Estimates, from a fitted model

# ML-estimated volume per atom [Å³]; ML-estimated compression modulus [GPa]
Lu2Se4Sr: 26 60
AgH2Ti: 9.8 105
InMo4Te8 (space group F-43m, cubic): 26 59
Ba3Gd12Co3Sb2O29: 13.9 133
Sb17Pb5P5S43: 24 26.0
CeCl2O2Sb: 19.8 51
H10Na2O8Pb: 9.3 30.8
Cs2Mo2O8Zn: 19.9 25.5